Q: What does ML-DFT-HSE06 give for amorphous Si70Ta25Sc5 oxide (remark: a learned potential made the glass)?
A: The predicted energy gap including band tails is 5.22 eV.